Predictions of a model fitted to DFT for materials that may not exist (not first-principles results).

ML-r2SCAN+rVV10 predicts that the C$_9$CuLa$_3$Rh(102) surface in Pmma, #51 has a γ$_{surf}$ of 1.13 J/m². ML-r2SCAN+rVV10 with HSE06 band edges gives an IrTe$_2$ contact to monolayer WS$_2$ (remark: this method failed a lab check) a Schottky barrier Φ$_n$ of 1.10 eV.